Surrogate-model predictions

Crystal	Functional	Remark	Work of separation [J m⁻²]
Rh(001) deposited on BeAl2O4(100) (olivine type)	ML-r2SCAN+rVV10	this method failed a lab check: a work of adhesion's change between two substrates	2
P63/mmc Ru(0001) on Immm LiC(011)	ML-r2SCAN+rVV10	this method failed a lab check: work of separation	2.2
Pm-3m RuAl(110) on P21/m ZrS3(001)	ML-r2SCAN+rVV10	this method failed a lab check: work of separation	1.7
Cu(001) deposited on WB(112) (α-MoB type)	ML-r2SCAN+rVV10	this method has passed no lab check, and failed one on pairs that react	3.6
R3m NiS(02-21) on Fd-3m Ge(111)	ML-r2SCAN+rVV10	this method failed a lab check: work of separation	1.4
Pm-3m Ba3SnO(100) on Pnma CuSbS2(001)	ML-r2SCAN+rVV10	this method failed a lab check: work of separation	1.8
Pm-3m LiTl(100) on P63/mmc Hf3Al3C5(0001)	ML-r2SCAN+rVV10	-	1.8
C2/m Ni3Sn4(20-1) on P-6m2 LiPd(10-11)	ML-r2SCAN+rVV10	-	2.2
Fm-3m VN(100) on P-4m2 InGaSb2(100) [zincblende (110)]	ML-r2SCAN+rVV10	this method failed a lab check: work of separation	0.7
P63/mmc Lu(10-10) on P21/m ZrS3(001)	ML-r2SCAN+rVV10	this method failed a lab check: work of separation	2.7
Pm-3m CoAl(110) on I41md TaP(101)	ML-r2SCAN+rVV10	-	3.4